Estimates for ideal, clean interfaces

Q: What does ML-estimated r2SCAN+rVV10 give for NbSb2(10-1) (C2/m)/Ir3Si(001) (I4/mcm)?
A: The work of separation (WoS) is 2.88 J/m^2.

Q: What does ML-estimated r2SCAN+rVV10 give for P6/mmm YB2(10-11) on C2/m In2Ge2O7(110) (remark: this method failed a lab check: work of separation)?
A: The work of separation (WoS) is 2.74 J/m^2.